Surrogate-model predictions (not first-principles results).

With ML-r2SCAN+rVV10, we obtain for AgGa3P2Te2 (P-4m2) a hole mass of 0.51 m_e.